Task: estimate the ML-HSE06 result for Al4 Gd4 O11 (space group Pm).
Answer: optical permittivity ε_opt 4.8